Crystal & Functional & Remark & Result \\
\hline
BaHf$_{0.25}$Ti$_{0.75}$O$_3$/Ba$_{0.5}$Ca$_{0.5}$TiO$_3$ heterostructure (substrate: PrScO$_3$(001)) & an ML model of a dielectric-dependent hybrid + spin-orbit coupling & this method failed a lab check & barrier height for holes going from BaHf$_{0.25}$Ti$_{0.75}$O$_3$ to Ba$_{0.5}$Ca$_{0.5}$TiO$_3$ -0.20 eV \\
PbHfO$_3$/NaSbO$_3$ heterostructure (substrate: NdGaO$_3$(001)) & an ML model of a dielectric-dependent hybrid + spin-orbit coupling & this method failed a lab check & barrier height for holes going from PbHfO$_3$ to NaSbO$_3$ 1.85 eV \\
Ba$_{0.5}$Sr$_{0.5}$HfO$_3$/SrZrO$_3$ heterostructure (substrate: GdScO$_3$(001)) & an ML model of a dielectric-dependent hybrid + spin-orbit coupling & this method failed a lab check & barrier height for holes going from Ba$_{0.5}$Sr$_{0.5}$HfO$_3$ to SrZrO$_3$ 0.06 eV \\
SrZr$_{0.5}$Ti$_{0.5}$O$_3$/Ba$_{0.5}$Pb$_{0.5}$SnO$_3$ heterostructure (substrate: BiInO$_3$(001)) & an ML model of a dielectric-dependent hybrid + spin-orbit coupling & this method failed a lab check & barrier height for holes going from SrZr$_{0.5}$Ti$_{0.5}$O$_3$ to Ba$_{0.5}$Pb$_{0.5}$SnO$_3$ -0.08 eV \\
β-Lu$_{1.5}$In$_{0.25}$Rh$_{0.25}$O$_3$/β-Al$_{1.25}$Ga$_{0.75}$O$_3$ heterostructure (substrate: β-Al$_{1.5}$In$_{0.25}$Ga$_{0.25}$O$_3$(010)) & an ML model of a dielectric-dependent hybrid + spin-orbit coupling & this method failed a lab check & barrier height for holes going from β-Lu$_{1.5}$In$_{0.25}$Rh$_{0.25}$O$_3$ to β-Al$_{1.25}$Ga$_{0.75}$O$_3$ 0.94 eV \\
NaNbO$_3$/KTaO$_3$ heterostructure (substrate: SrHfO$_3$(001)) & an ML model of a dielectric-dependent hybrid + spin-orbit coupling & this method failed a lab check & barrier height for holes going from NaNbO$_3$ to KTaO$_3$ 0.24 eV \\
Ba$_{0.5}$Pb$_{0.5}$Hf$_{0.5}$Ti$_{0.5}$O$_3$/BaHf$_{0.5}$Sn$_{0.5}$O$_3$ heterostructure (substrate: LaInO$_3$(001)) & an ML model of a dielectric-dependent hybrid + spin-orbit coupling & this method failed a lab check & barrier height for holes going from Ba$_{0.5}$Pb$_{0.5}$Hf$_{0.5}$Ti$_{0.5}$O$_3$ to BaHf$_{0.5}$Sn$_{0.5}$O$_3$ 0.94 eV \\
PbHfO3/PbZrO3 on BaZrO3(001) & an ML model of a dielectric-dependent hybrid + spin-orbit coupling & this method failed a lab check & barrier height for holes going from PbHfO$_3$ to PbZrO$_3$ 0.01 eV \\
LaScO$_3$/SrZr$_{0.25}$Ge$_{0.75}$O$_3$ heterostructure (substrate: LaScO$_3$(001)) & an ML model of a dielectric-dependent hybrid + spin-orbit coupling & this method failed a lab check & barrier height for holes going from LaScO$_3$ to SrZr$_{0.25}$Ge$_{0.75}$O$_3$ -0.15 eV \\
BaZrO$_3$/CaHfO$_3$ heterostructure (substrate: SrTiO$_3$(001)) & an ML model of a dielectric-dependent hybrid + spin-orbit coupling & this method failed a lab check & barrier height for holes going from BaZrO$_3$ to CaHfO$_3$ 0.03 eV \\
BaSnO$_3$/Sr$_{0.5}$Pb$_{0.5}$TiO$_3$ heterostructure (substrate: YInO$_3$(001)) & an ML model of a dielectric-dependent hybrid + spin-orbit coupling & this method failed a lab check & barrier height for holes going from BaSnO$_3$ to Sr$_{0.5}$Pb$_{0.5}$TiO$_3$ -1.59 eV \\
β-Al$_{0.5}$Ga$_{1.5}$O$_3$/β-Al$_{0.75}$In$_{0.5}$Ga$_{0.75}$O$_3$ heterostructure (substrate: β-Al$_{0.5}$In$_{0.5}$GaO$_3$(001)) & an ML model of a dielectric-dependent hybrid + spin-orbit coupling & this method failed a lab check & barrier height for holes going from β-Al$_{0.5}$Ga$_{1.5}$O$_3$ to β-Al$_{0.75}$In$_{0.5}$Ga$_{0.75}$O$_3$ 0.04 eV \\
junction between SrTiO3 and BiAl0.75Ga0.25O3, pseudomorphic on SrHf0.75Ti0.25O3(001) & an ML model of a dielectric-dependent hybrid + spin-orbit coupling & this method failed a lab check & barrier height for holes going from SrTiO$_3$ to BiAl$_{0.75}$Ga$_{0.25}$O$_3$ -0.29 eV \\
β-AlGaO$_3$/β-Al$_{1.5}$Ga$_{0.5}$O$_3$ heterostructure (substrate: β-Al$_{0.5}$Ga$_{1.5}$O$_3$($\bar{2}$01)) & an ML model of a dielectric-dependent hybrid + spin-orbit coupling & this method failed a lab check & barrier height for holes going from β-AlGaO$_3$ to β-Al$_{1.5}$Ga$_{0.5}$O$_3$ 0.19 eV \\
β-Al$_{0.5}$Ga$_{1.5}$O$_3$/β-Al$_{1.25}$In$_{0.25}$Ga$_{0.5}$O$_3$ heterostructure (substrate: β-Al$_{1.25}$In$_{0.25}$Ga$_{0.5}$O$_3$(001)) & an ML model of a dielectric-dependent hybrid + spin-orbit coupling & this method failed a lab check & barrier height for holes going from β-Al$_{0.5}$Ga$_{1.5}$O$_3$ to β-Al$_{1.25}$In$_{0.25}$Ga$_{0.5}$O$_3$ 0.21 eV \\
Sr0.5Ca0.5SnO3/SrZr0.25Sn0.75O3 on SrZrO3(001) & an ML model of a dielectric-dependent hybrid + spin-orbit coupling & this method failed a lab check & barrier height for holes going from Sr$_{0.5}$Ca$_{0.5}$SnO$_3$ to SrZr$_{0.25}$Sn$_{0.75}$O$_3$ -0.03 eV \\